Surrogate-model predictions

ML-r2SCAN+rVV10 run on CaSnO3 (0001) [R-3] on OsAs2 (010) [Pnnm] finished: W_sep = 0.46 J/m^2
ML-r2SCAN+rVV10 run on BeSe (111)A [F-43m] on BaMg2P2 (0001) [P-3m1] finished: W_sep = 0.96 J/m^2
ML-r2SCAN+rVV10 run on I-42m Ag2ZnSnS4(001) on Pm-3m K3AuO(100) finished: W_sep = 0.88 J/m^2
ML-r2SCAN+rVV10 run on CaGeN2 (110) [I-42d] on SrMoO4 (112) [I41/a] finished: W_sep = 1.01 J/m^2
ML-r2SCAN+rVV10 run on MoO2 (101) [P42/mnm] on YScO3 (110) [Pnma] (remark: this method failed a lab check: work of separation) finished: W_sep = 2.38 J/m^2
ML-r2SCAN+rVV10 run on ScPdSb (110) [F-43m] on SnO2 (110) [P42/mnm] finished: W_sep = 1.66 J/m^2
ML-r2SCAN+rVV10 run on SnO2 (100) [P42/mnm] on FeAs2 (010) [Pnnm] finished: W_sep = 1.02 J/m^2
ML-r2SCAN+rVV10 run on HfRu (110) [Pm-3m] on LaRh (111) [Cmcm] finished: W_sep = 3.29 J/m^2